ML-r2SCAN+rVV10 gives KSmS2 (space group #166) (at a temperature of 300 K) an isotopically pure lattice thermal conductivity of 4.8 W/(m K).
ML-DFT-r2SCAN gives Ag7HgZrNb7O24 (space group #146) a shear modulus of 40.0 GPa.